Pd12Fe3Mg [P4/mmm] | ML-DFT-r2SCAN | compression modulus 174 GPa
Ti5YCNO2 [P3m1] | ML-DFT-r2SCAN | compression modulus 185 GPa
Nd3EuSi4Ni4 [P-1] | ML-DFT-r2SCAN | compression modulus 93 GPa
Sc2ZnSe4 [Fd-3m] | ML-DFT-r2SCAN | compression modulus 69 GPa
Au4Ba5 [P21/c] | ML-DFT-r2SCAN | compression modulus 25.9 GPa
BiGdO3 [P21/c] | ML-DFT-r2SCAN | compression modulus 68 GPa
La4K3PO9 [C2/m] | ML-r²SCAN+rVV10 | compression modulus 67 GPa
Ti5Si3O16 [R3m] | ML-DFT-r2SCAN | compression modulus 178 GPa
Sn8Ge9Te9Pb3Se11 [P4mm] | ML-r²SCAN+rVV10 | compression modulus 40.4 GPa
ZrSi15C16 [I-43m] | ML-DFT-r2SCAN | compression modulus 219 GPa
RaWO3F2 [P21] | ML-DFT-r2SCAN | compression modulus 52 GPa
Cs2AuTi9N12 [P-1] | ML-DFT-r2SCAN | compression modulus 92 GPa
Fe7La2H7 [P-3m1] | ML-DFT-r2SCAN | compression modulus 102 GPa
PtPd12CoSc2 [P-62m] | ML-DFT-PBEsol | compression modulus 186 GPa
HgBa6Ge4O15 [R32] | ML-r²SCAN+U | compression modulus 75 GPa
Ni24TiSc2Zr4Hf9 [Cm] | ML-DFT-r2SCAN | compression modulus 166 GPa